Surrogate-model predictions

Within surrogate HSE06, a Lu–Hf defect pair (Lu<sub>Zr</sub>–Hf<sub>Zr</sub>) in monoclinic ZrO<sub>2</sub> is found to have a complex binding energy (isolated defects minus complex) for neutral defects of 0 eV.

Within ML-HSE06, a Si–Cd defect pair (Si<sub>Hf</sub>–Cd<sub>Hf</sub>) in o-HfO<sub>2</sub> [Pca2<sub>1</sub>] (remark: shallow levels aren't counted) is found to have a (-1/-2) thermodynamic transition level below the conduction band edge of 4.67 eV.

A Ti–C defect pair (Ti<sub>La</sub>–C<sub>La</sub>) in hexagonal La<sub>2</sub>O<sub>3</sub> was studied in ML-estimated HSE06, where its complex binding energy (isolated defects minus complex) for C<sub>La</sub><sup>-5</sup> + Ti<sub>La</sub><sup>0</sup> → (C<sub>La</sub>-Ti<sub>La</sub>)<sup>-5</sup> equals 0.76 eV.

Within ML-predicted HSE06, a Na–F defect pair (Na<sub>Si</sub>–F<sub>O</sub>) in low quartz (SiO<sub>2</sub>) (remark: shallow levels aren't counted) is found to have a (0/-1) thermodynamic transition level below the conduction band edge of 5.45 eV.

A Mn–C defect pair (Mn<sub>i</sub>–C<sub>S</sub>) in tungstenite (WS<sub>2</sub>) [P6<sub>3</sub>/mmc] was studied in surrogate HSE06 (remark: shallow levels aren't counted), where its (+1/0) thermodynamic transition level above the valence band edge equals 0.66 eV.

Within ML-estimated HSE06, a Cu–C defect pair (Cu<sub>Ga</sub>–C<sub>O</sub>) in beta-Ga<sub>2</sub>O<sub>3</sub> [C2/m] is found to have a complex binding energy (isolated defects minus complex) for neutral defects of 2.74 eV.

Within ML-estimated HSE06, C on N's site next to Ca on Si's site in beta-Si3N4 [P63/m] (remark: shallow levels aren't counted) is found to have a (+3/+2) thermodynamic transition level above the valence band edge of 0.3 eV.

Within surrogate HSE06, a Hf–Fe defect pair (Hf<sub>Al</sub>–Fe<sub>Al</sub>) in w-AlN (remark: shallow levels aren't counted) is found to have a (+1/0) thermodynamic transition level above the valence band edge of 2.62 eV.

F on P's site next to Ge on Ga's site in zinc-blende GaP [F-43m] was studied in surrogate HSE06, where its complex binding energy (isolated defects minus complex) for F<sub>P</sub><sup>+1</sup> + Ge<sub>Ga</sub><sup>+1</sup> → (F<sub>P</sub>-Ge<sub>Ga</sub>)<sup>+2</sup> equals -0.04 eV.

S on O's site next to Te on O's site in ZrSiO4 [I41/amd] was studied in ML-estimated HSE06 (remark: shallow levels aren't counted), where its (+4/+3) thermodynamic transition level above the valence band edge equals 1.13 eV.

Within ML-HSE06, a Ti–Mg defect pair (Ti<sub>In</sub>–Mg<sub>Ga</sub>) in Ga1 In1 O4 Zn1 [P2/m] (ordered alloy) is found to have a complex binding energy (isolated defects minus complex) for Mg<sub>Ga</sub><sup>-1</sup> + Ti<sub>In</sub><sup>+1</sup> → (Mg<sub>Ga</sub>-Ti<sub>In</sub>)<sup>0</sup> of 0.41 eV.

S hopping between interstitial positions in bulk 2H-WSe<sub>2</sub> (singly positive) was studied in ML-predicted HSE06, where its migration barrier equals 1.03 eV.

Within ML-HSE06, Ca on Ga's site next to Ta on Ga's site in wurtzite GaN [P63mc] (remark: shallow levels aren't counted) is found to have a (+1/0) thermodynamic transition level above the valence band edge of 2.99 eV.

Mo hopping between interstitial positions in rutile GeO<sub>2</sub> (net charge 0) was studied in ML-estimated HSE06, where its migration barrier equals 1.74 eV.

Within ML-HSE06, a C–In defect pair (C<sub>i</sub>–In<sub>C</sub>) in cubic diamond (C) is found to have a complex binding energy (isolated defects minus complex) for neutral defects of 3.33 eV.

A Be–La defect pair (Be<sub>i</sub>–La<sub>Hf</sub>) in Hf1 O4 Zr1 [Pc] (ordered alloy) was studied in surrogate HSE06 (remark: shallow levels aren't counted), where its (+1/-1) thermodynamic transition level above the valence band edge equals 4.44 eV.

Within ML-HSE06, a Mg–Be defect pair (Mg<sub>Ge</sub>–Be<sub>Ge</sub>) in diamond-cubic Ge [Fd-3m] is found to have a complex binding energy (isolated defects minus complex) for Be<sub>Ge</sub><sup>-2</sup> + Mg<sub>Ge</sub><sup>-2</sup> + h⁺ → (Be<sub>Ge</sub>-Mg<sub>Ge</sub>)<sup>-3</sup> of -0.71 eV.

A Nb–Be defect pair (Nb<sub>Ga</sub>–Be<sub>Ga</sub>) in zinc-blende GaAs [F-43m] was studied in estimated HSE06 (remark: shallow levels aren't counted), where its (0/-1) thermodynamic transition level above the valence band edge equals 0.98 eV.

Within ML-HSE06, a Ni–Al defect pair (Ni<sub>Mo</sub>–Al<sub>Mo</sub>) in 2H-MoS<sub>2</sub> (remark: shallow levels aren't counted) is found to have a (-2/-3) thermodynamic transition level above the valence band edge of 0.95 eV.

Within ML-HSE06, As on Si's site next to Sr on Hf's site in HfSiO4 [I41/amd] is found to have a complex binding energy (isolated defects minus complex) for As<sub>Si</sub><sup>+1</sup> + Sr<sub>Hf</sub><sup>0</sup> → (As<sub>Si</sub>-Sr<sub>Hf</sub>)<sup>+1</sup> of 0.22 eV.

A Mn–B defect pair (Mn<sub>Al</sub>–B<sub>Al</sub>) in α-Al<sub>2</sub>O<sub>3</sub> [R-3c] was studied in surrogate HSE06, where its complex binding energy (isolated defects minus complex) for B<sub>Al</sub><sup>0</sup> + Mn<sub>Al</sub><sup>0</sup> → (B<sub>Al</sub>-Mn<sub>Al</sub>)<sup>0</sup> equals 0.48 eV.

A Ge–B defect pair (Ge<sub>Ti</sub>–B<sub>Ti</sub>) in rutile TiO<sub>2</sub> [P4<sub>2</sub>/mnm] was studied in ML-predicted HSE06 (remark: shallow levels aren't counted), where its (0/-1) thermodynamic transition level below the conduction band edge equals 2.85 eV.

Within ML-estimated HSE06, a vacancy–Nb defect pair (V<sub>In</sub>–Nb<sub>In</sub>) in bixbyite In<sub>2</sub>O<sub>3</sub> [Ia-3] is found to have a complex binding energy (isolated defects minus complex) for neutral defects of 3.12 eV.

Within estimated HSE06, a Cu–B defect pair (Cu<sub>i</sub>–B<sub>N</sub>) in hexagonal BN (remark: shallow levels aren't counted) is found to have a (+1/0) thermodynamic transition level above the valence band edge of 1.98 eV.

Within ML-predicted HSE06, a K–vacancy defect pair (K<sub>i</sub>–V<sub>Si</sub>) in 4H-SiC is found to have a complex binding energy (isolated defects minus complex) for E<sub>F</sub> at midgap of 2 eV.

Within ML-predicted HSE06, a Zr–Al defect pair (Zr<sub>Mg</sub>–Al<sub>Mg</sub>) in periclase (MgO) is found to have a complex binding energy (isolated defects minus complex) for E<sub>F</sub> at midgap of -0.69 eV.

Within surrogate HSE06, Sn on Al's site next to Sn on Al's site in rhombohedral LaAlO3 [R-3c] is found to have a complex binding energy (isolated defects minus complex) for E<sub>F</sub> at the VBM of -0.14 eV.

Within ML-estimated r2SCAN, B-vacancy-assisted migration of B-site Mn in zinc-blende BAs (net charge 0) is found to have a migration barrier of 3.58 eV.

A Mg–F defect pair (Mg<sub>Si</sub>–F<sub>O</sub>) in N2 O1 Si2 [Cmc2<sub>1</sub>] was studied in ML-predicted HSE06, where its complex binding energy (isolated defects minus complex) for neutral defects equals 5.51 eV.

Within surrogate r2SCAN, Ge hopping between interstitial positions in wurtzite BeO (net charge +4) is found to have a migration barrier of 2.77 eV.

A N–Zr defect pair (N<sub>i</sub>–Zr<sub>Ti</sub>) in tetragonal SrTiO<sub>3</sub> was studied in estimated HSE06, where its complex binding energy (isolated defects minus complex) for Zr<sub>Ti</sub><sup>0</sup> + N<sub>i</sub><sup>0</sup> → (Zr<sub>Ti</sub>-N<sub>i</sub>)<sup>0</sup> equals -0.04 eV.

Within ML-estimated HSE06, a Ta–Au defect pair (Ta<sub>Si</sub>–Au<sub>Si</sub>) in diamond cubic Si is found to have a complex binding energy (isolated defects minus complex) for Au<sub>Si</sub><sup>0</sup> + Ta<sub>Si</sub><sup>+1</sup> → (Au<sub>Si</sub>-Ta<sub>Si</sub>)<sup>+1</sup> of 0.73 eV.